# A fitted model's guesses for known or invented materials (not simulated directly)

According to ML-r²SCAN+U+rVV10, a CaW2O6(10-1) slab (C2/m) has an E_surf of 0.90 J m⁻². According to ML-r²SCAN, quasi-harmonic to first order, CrTiNbO6 (Pa-3) has a r²SCAN orientation-averaged coefficient of linear thermal expansion at 300 K of 5.7 ppm/°C. At the ML-r²SCAN level, a Ba3PtIn2(100) slab (C2/c) shows a vacuum work function of 2.35 eV. According to ML-r²SCAN, Gd3Mg2Si3O11N (I-4) has an E_form of -3.20 eV/atom. According to ML-r²SCAN with hybrid band edges, the amorphous Sn0.9Zr0.1O1.6/GaN interface (remark: a learned potential made the glass; this method failed a lab check) has a conduction band offset (insulator relative to the semiconductor) of -1.03 eV. According to ML-r²SCAN+rVV10, Fm-3m CaTe(100) on P3121 GeO2(01-11), fit 2 (remark: this method failed a lab check) has a work of separation (WoS) of 1.30 J m⁻². According to ML-r²SCAN+U+rVV10, Cr2V2O7 (P41212) has a predicted VBM–CBM gap of 0.81 eV. At the ML-r²SCAN+rVV10 with HSE06 band edges level, cubic TbHg(110)/cubic GeTe(110) (remark: this method failed a lab check; 4f levels left out) shows a barrier height ΦBn of 0.25 eV.